barium cuprate in Cmcm, Ba vacancy (V_Ba) diffusion, ion charge: 2, path: the easiest
functional: ML-HSE06 on a learned potential's paths
barrier height for migration: 1.3 eV

Ti7SiO16 in Pc, V_O center
functional: ML-r2SCAN with HSE06 band edges
remark: further charges may be stable
(+/0) CTL above the VBM: 3.8 eV